This document contains no calculations or measurements, only machine-learned estimates of what each named method would give. Some random noise has been added.

Checked the ML-HSE06 association energy for neutral pair from neutral constituents (energy cost of separating the pair) for a silver interstitial defect adjacent to vanadium substituting for zinc in zinc blende ZnS (#216) and got 0.94 eV.
This section concerns the Ta–O complex (Ta_i–O_i) in β-silicon nitride (P63/m, no. 176), whose association energy (positive if bound) for neutral defects in ML-HSE06 is 5.44 eV.
Method: ML-HSE06; property: binding energy (cost of moving the two defects far apart, all species neutral); structure: an extra sodium atom on the monolayer adjacent to the oxygen-on-Se substitution in 1L-MoSe2; value: 1.1 eV.
According to ML-HSE06, the binding energy (positive if they attract) (between neutral defects) for interstitial Cu adjacent to a vacant Se site in zinc blende ZnSe (F-43m) equals 2.2 eV.
According to ML-HSE06, the binding energy of the complex (neutral pair from neutral constituents, positive means attraction) for a Te vacancy neighboring Co at an interstitial site in zinc-blende ZnTe equals 1.7 eV.
We report the ML-HSE06 binding energy (positive if they attract) (between neutral defects) for La(Ga)-v(Ga) in CuAu-I ordered In0.5Ga0.5As (atomically ordered alloy) as 1.4 eV.
Result for the N-Cr pair (N$_\text{O}$–Cr$_\text{i}$) in alpha-aluminum(III) oxide (R$\bar{3}$c), ML-HSE06 level, E$_b$ (positive = bound) for neutral defects: 5.64 eV.
